Rough figures, taken from calculations and perturbed at random.

With approximate HSE06 hybrid DFT, the (2-/3-) thermodynamic transition level below the conduction band edge for a vacancy of Ge next to interstitial Li in diamond-cubic Ge (Fd-3m) (remark: the atom fills the vacancy) is 0.13 eV.
Next is boron substituting for silicon complexed with an oxygen vacancy defect in sinoite (Si2N2O), where approximate HSE06 hybrid DFT puts the (0/-) thermodynamic transition level below the conduction band edge at 1.77 eV.
For the (+/0) thermodynamic transition level below the conduction band edge for a substitutional sulfur dopant complexed with oxygen at an interstitial site in Si, the approximate HSE06 hybrid DFT value is 0.1 eV.
Question: For carbon substituting for oxygen complexed with nitrogen substituting for oxygen in baddeleyite-type HfO2 (remark: a level of C_O–N_O may be missing), what is the (3+/2+) thermodynamic transition level below the conduction band edge in approximate HSE06 hybrid DFT? Answer: about 2.58 eV.
With exchange and correlation described by approximate HSE06 hybrid DFT, the (3+/+) thermodynamic transition level below the conduction band edge for carbon substituting for oxygen in monoclinic HfO2 is about 3.41 eV.
What does approximate HSE06 hybrid DFT give for the (+/-) thermodynamic transition level below the conduction band edge of boron substituting for gallium complexed with oxygen substituting for arsenic in GaAs? 0.96 eV.
For the (0/-) thermodynamic transition level below the conduction band edge for Ge on Si's site next to N on Si's site in diamond cubic Si (Fd-3m), the approximate HSE06 hybrid DFT value is 0.4 eV.
The approximate HSE06 hybrid DFT functional places the (2+/+) thermodynamic transition level below the conduction band edge for magnesium substituting for aluminum complexed with an aluminum vacancy defect in α-Al2O3 (R-3c) (remark: Mg_Al–v_Al(+2) can rearrange into a lower defect; the host may rearrange around Mg_Al–v_Al(+2); Mg_Al–v_Al(+1) can rearrange into a lower defect; the host may rearrange around Mg_Al–v_Al(+1); Mg_Al–v_Al can rearrange into a lower defect) at 7.1 eV.
Entry for a zirconium vacancy defect complexed with hydrogen at an interstitial site in monoclinic ZrO2 (remark: the host may rearrange around v_Zr–H_i(-5); v_Zr–H_i(-5) may not be converged; at or just beyond a band edge in HSE06): approximate HSE06 hybrid DFT (3-/5-) thermodynamic transition level below the conduction band edge = about -0.17 eV.
For carbon substituting for oxygen complexed with tantalum substituting for hafnium in ferroelectric orthorhombic HfO2, the approximate HSE06 hybrid DFT (-/3-) thermodynamic transition level below the conduction band edge is about 1.1 eV.
The short answer is that the approximate HSE06 hybrid DFT (0/2-) thermodynamic transition level below the conduction band edge for sulfur substituting for oxygen complexed with a hafnium vacancy defect in monoclinic HfO2 (remark: S_O–v_Hf(0) can rearrange into a lower defect; S_O–v_Hf can rearrange into a lower defect) is about 2.86 eV.
The approximate HSE06 hybrid DFT value of the (2+/-) thermodynamic transition level below the conduction band edge for hafnium substituting for zirconium complexed with nitrogen substituting for oxygen in monoclinic ZrO2 (P21/c) is 3.20 eV.
The (4-/5-) thermodynamic transition level below the conduction band edge for carbon substituting for oxygen complexed with tungsten substituting for hafnium in ordered Hf0.5Zr0.5O2 (Pc, an ordered alloy) (remark: some electrons of C_O–W_Hf(-4) may be the host's own; some electrons of C_O–W_Hf(-5) may be the host's own), according to approximate HSE06 hybrid DFT, is 0.3 eV.
In the case of aluminum substituting for yttrium complexed with calcium substituting for yttrium in cubic Y2O3, the (0/-) thermodynamic transition level below the conduction band edge from approximate HSE06 hybrid DFT is about 4.46 eV.
The short answer is that the approximate HSE06 hybrid DFT (-/2-) thermodynamic transition level below the conduction band edge for fluorine substituting for oxygen complexed with an oxygen vacancy defect in monoclinic ZrO2 (remark: at or just beyond a band edge in HSE06) is 0.43 eV.
